# Values estimated by a neural network for materials that may not exist (not calculations)

Sr4Te3Br2 (space group P-3m1); ML-vdW-DF-cx; E_form: -1.87 eV atom⁻¹
non-crystalline Mo-Te-Se (26 at.% Te and 25 at.% Se, balance Mo); ML-r²SCAN with HSE06's shift (remark: a learned potential made the glass; this method failed a lab check); predicted Tauc optical gap: 1.75 eV